Estimates for ideal, clean interfaces

SrRuO<sub>3</sub>(100) on CoPt(001) was studied in ML-estimated r2SCAN+rVV10, where its work of separation per unit area equals 2.4 J/m^2.

Within ML-estimated r2SCAN+rVV10, HfH<sub>2</sub>(112) on BaZrO<sub>3</sub>(100) (remark: this method failed a lab check: work of separation) is found to have a work of separation per unit area of 1.7 J/m^2.

Within ML-estimated r2SCAN+rVV10, LuMg(100) on TiTe<sub>2</sub>(0001) is found to have a work of separation per unit area of 1.9 J/m^2.

Within ML-estimated r2SCAN+rVV10, Pm-3m ZrRh3(100) on P42/mnm GeO2(100) (remark: this method failed a lab check: work of separation) is found to have a work of separation per unit area of 2.4 J/m^2.

Within ML-estimated r2SCAN+rVV10, Ta<sub>2</sub>Ni(211) on Ca(100) is found to have a work of separation per unit area of 2.2 J/m^2.

Pnma NiSi(001) on P43212 ZnP2(001) was studied in ML-estimated r2SCAN+rVV10 (remark: this method failed a lab check: work of separation), where its work of separation per unit area equals 1.6 J/m^2.

BaAg<sub>5</sub>(10-10) on LaCd(100) was studied in ML-estimated r2SCAN+rVV10, where its work of separation per unit area equals 2 J/m^2.

Within ML-estimated r2SCAN+rVV10, VH<sub>2</sub>(111) on BiTi<sub>8</sub>O<sub>7</sub>(010) is found to have a work of separation per unit area of 1.9 J/m^2.

Pt3Sn(111) on Re-ended ReB2(0001) (rhenium diboride structure) was studied in ML-estimated r2SCAN+rVV10 (remark: this method has passed no lab check, and failed one on pairs that react), where its interface separation energy equals 4.4 J/m^2.

Within ML-estimated r2SCAN+rVV10, Pb(001) on ZrSi(111) (remark: this method has passed no lab check, and failed one on pairs that react) is found to have an interface separation energy of 1.4 J/m^2.

BaBiO<sub>3</sub>(010) on MgO(100) was studied in ML-estimated r2SCAN+rVV10, where its work of separation per unit area equals 0.9 J/m^2.

Within ML-estimated r2SCAN+rVV10, RbLaSe<sub>2</sub>(0001) on SnO<sub>2</sub>(101) is found to have a work of separation per unit area of 0.4 J/m^2.

Within ML-estimated r2SCAN+rVV10, TiTc(110) on HoMg(110) is found to have a work of separation per unit area of 3.1 J/m^2.

P42/nmc HfO2(100) on P-31m PbSb2O6(10-11) was studied in ML-estimated r2SCAN+rVV10, where its work of separation per unit area equals 1.7 J/m^2.

Within ML-estimated r2SCAN+rVV10, hexagonal NbN(10-10) on rhombohedral CuAlO<sub>2</sub>(01-12) (remark: this method failed a lab check: work of separation) is found to have a work of separation per unit area of 2 J/m^2.

Within ML-estimated r2SCAN+rVV10, Co<sub>2</sub>MnSi(110) on LiZn(100) is found to have a work of separation per unit area of 2.4 J/m^2.

Fm-3m AcH2(111) on R-3m PdCoO2(01-15) was studied in ML-estimated r2SCAN+rVV10, where its work of separation per unit area equals 3.1 J/m^2.

Fm-3m YP(100) on P63/mmc Ti(0001) was studied in ML-estimated r2SCAN+rVV10, where its work of separation per unit area equals 2.5 J/m^2.

Within ML-estimated r2SCAN+rVV10, Al(111) on B<sub>2</sub>O<sub>3</sub>(01−11) (remark: this method failed a lab check: a work of adhesion's change between two substrates) is found to have an interface separation energy of 0.3 J/m^2.

Y<sub>2</sub>C(10-14) on CuAl(11-2) was studied in ML-estimated r2SCAN+rVV10, where its work of separation per unit area equals 2.4 J/m^2.

silver(100) grown on copper zinc germanium sulfide (001) was studied in ML-estimated r2SCAN+rVV10 (remark: this method failed a lab check: work of separation), where its work of separation per unit area equals 0.9 J/m^2.

Within ML-estimated r2SCAN+rVV10, Hf<sub>5</sub>Si<sub>3</sub>(10-10) on LaScO<sub>3</sub>(100) (remark: this method failed a lab check: work of separation) is found to have a work of separation per unit area of 2.4 J/m^2.

Within ML-estimated r2SCAN+rVV10, HfGe<sub>2</sub>(021) on NiSi<sub>2</sub>(110) is found to have a work of separation per unit area of 1.6 J/m^2.

Within ML-estimated r2SCAN+rVV10, hexagonal NbN(10-10) on SrGa<sub>4</sub>(112) is found to have a work of separation per unit area of 1.4 J/m^2.

Within ML-estimated r2SCAN+rVV10, ZrB<sub>2</sub>(11-20) on IrSi(011) is found to have a work of separation per unit area of 4.8 J/m^2.

Nb<sub>6</sub>C<sub>5</sub>(11-1) on tetragonal HfO<sub>2</sub>(101) was studied in ML-estimated r2SCAN+rVV10 (remark: this method failed a lab check: work of separation), where its work of separation per unit area equals 2 J/m^2.

Rh<sub>2</sub>P(110) on Ni<sub>3</sub>S<sub>2</sub>(10-11) was studied in ML-estimated r2SCAN+rVV10, where its work of separation per unit area equals 1.9 J/m^2.

Within ML-estimated r2SCAN+rVV10, YRh<sub>2</sub>(111) on Hf<sub>2</sub>S(0001) is found to have a work of separation per unit area of 3.7 J/m^2.

Within ML-estimated r2SCAN+rVV10, NiSb(10-10) on Nd<sub>2</sub>O<sub>2</sub>S(0001) (remark: this method failed a lab check: work of separation) is found to have a work of separation per unit area of 0.5 J/m^2.

Within ML-estimated r2SCAN+rVV10, HfIr<sub>3</sub>(110) on CaBr<sub>2</sub>(010) (remark: this method failed a lab check: work of separation) is found to have a work of separation per unit area of 0.8 J/m^2.

Within ML-estimated r2SCAN+rVV10, Ni<sub>3</sub>C(11-23) on Fe<sub>2</sub>B(001) is found to have a work of separation per unit area of 4.6 J/m^2.

ThTe(110) on Lu(10-10) was studied in ML-estimated r2SCAN+rVV10, where its work of separation per unit area equals 1.9 J/m^2.